Task: estimate the ML-r²SCAN+rVV10 shifted to the HSE06 gap result for C17H10BrNO4 (P21).
Answer: ideal PCE at 0.5 μm absorber thickness (direct transitions only) 2.2 %

Q: What does ML-r²SCAN shifted to the HSE06 gap give for CsKTaO<sub>4</sub> (P2<sub>1</sub>/m)?
A: The ideal PCE at 0.5 μm absorber thickness (direct transitions only) is 0.5 %.

Task: estimate the ML-r²SCAN+rVV10 shifted to the HSE06 gap result for C11H9ClBi2O4 (P-1).
Answer: ideal PCE at 0.5 μm absorber thickness (direct transitions only) 0.2 %

Task: estimate the ML-r²SCAN+rVV10 shifted to the HSE06 gap result for BaPbCl<sub>4</sub> (P4/mmm).
Answer: ideal PCE at 0.5 μm absorber thickness (direct transitions only) 0.0 %